These calculated values have been blurred a little, so none is exact.

The hole barrier obtained with approximate r²SCAN+rVV10 with HSE06 band edges for CuAu-type NbIr (101) on top of zinc-blende BN (110) (remark: this method failed a lab check: a barrier's change between two metals on one substrate) is about 2.8 eV.
With exchange and correlation described by approximate r²SCAN with HSE06 band edges, the hole barrier for BaSi6 on top of GaN (10-10) (remark: this method failed its lab check) is 2.32 eV.
Method: approximate r2SCAN meta-GGA; property: activation energy of diffusion; structure: Mo migration by the vacancy mechanism in Ru (P63/mmc, hcp, on Ru's site, paired with a vacancy of Ru); value: 4.94 eV.
Method: approximate HSE06 hybrid DFT; property: metastable transition level below conduction band (0/-1); structure: Be on Ga's site next to a vacancy of Ga in β-Ga2O3 (C2/m) (remark: Be_Ga–v_Ga(0) can rearrange into a lower defect; Be_Ga–v_Ga can rearrange into a lower defect); value: 2.55 eV.
Here the top of the highest hop in which the guest moves for diffusion of the Hf_Al-V_Al complex in Al2O3 (alumina) (R-3c, corundum, -2 charge state) is given by approximate HSE06 hybrid DFT as 2.40 eV.
Result for a vacancy on the O sublattice (V_O) in wurtzite beryllium oxide, approximate r2SCAN meta-GGA level, metastable transition level above valence band (0/-1): 8.1 eV.
Based on approximate r²SCAN+rVV10 with HSE06 band edges, the conduction offset (film less substrate) for the orthorhombic CaBr2 (010)/cubic PbTe (100) heterojunction is estimated at about 2.56 eV.
In the approximate r²SCAN+rVV10 with HSE06 band edges description of monolayer In2Se3-oct stacked on monolayer WSTe (remark: unreliable, as it has next to no gap), the electron barrier from the lower sheet into the upper is -1.47 eV.
Note that the approximate r2SCAN meta-GGA migration barrier (along [0 0 1]) for Hf hopping between interstitial positions in GeO2 (germanium dioxide) (P42/mnm, rutile, +4 charge state) (remark: In r2SCAN a form with the displaced host atom further from the guest, or the host further rearranged, lies up to 0.7 eV below the lowest compact form) is about 2.22 eV.
According to approximate HSE06 (VASP, unrelaxed, k points: 2), the shift of the electron barrier for Si-site Al at the junction of amorphous Ti0.50Si0.50 with Si (sample no. 23, layer 1, site no. 1, local environment: 1 Ti, 4 Si) equals about 0.11 eV.
